Estimates, from a fitted model

Table. ML-estimated index of refraction.
Sr2ZrSi3MoO12: 1.78
barium metatantalate: 2.13
NaY(SiO3)2 [C2/c]: 1.66
Cs₃NbS₄: 1.97
La₂Tl₂GaOF₉: 1.70
SiPdO₃: 1.96
PbSr(BO₃)₂: 1.86
BeAlSiSe4(SeH): 2.35
Ca₂O₇Ti₂Zn: 2.17
Na2CrH4O6: 1.70
K₂CsAlF₆: 1.39
Rb₂Tl₂RuF₈: 1.63
Ca₂MgSiIr₂O₉: 1.84
CaSrWO5: 2.00
ZnIF [P4/nmm]: 1.93
Cd₀.₉₈₆Te₀.₇₅₅Bi₀.₂₅₃₈Sb₀.₀₀₅₂: 3.24
Fe2(SeO4)3: 1.91
CaNa₁₂S₂O₉: 1.60
CaGe₂(BiO₄)₂: 2.05
Li₄SeO₅ [C2/c]: 1.66
Eu₂S₃: 2.77
Cs₂KBaF₆: 1.40
SrMg(ZrO₃)₂: 2.01
RuO(SO4): 2.88